# Predictions of a model fitted to DFT for real and hypothetical materials (not simulated directly)

According to ML-r2SCAN+D4, HfVSi (P4/nmm, no. 129) has a bulk modulus B$_{0}$ of 170 GPa.